Estimated by a model fitted to DFT

| compound | method | remark | work of separation [J/m²] |
|---|---|---|---|
| BaMoO₄(101) on top of CuGaS₂(101) | estimated r2SCAN+rVV10 | - | 0.35 |
| Pb(111) on top of MgO(100) | estimated r2SCAN+rVV10 | this method failed a lab check: work of separation | 0.44 |
| Nb₂Se(100) on top of OsSi(110) | estimated r2SCAN+rVV10 | this method failed a lab check: work of separation | 2.49 |
| Pnnm PtGe2(110) on F-43m HfPdSn(100) | estimated r2SCAN+rVV10 | this method failed a lab check: work of separation | 2.14 |